Predictions of a model fitted to DFT for known or invented materials:

With ML-r2SCAN+rVV10, we obtain for amorphous Fe85Zn15 oxide (remark: a learned potential made the glass) a density of 5.3 g cm⁻³.